# Values estimated by a neural network for possibly hypothetical materials

ML-r2SCAN meta-GGA run on 6H-SiC (0001)–RhO2 interface finished: interfacial energy σ = -4.77 J/m^2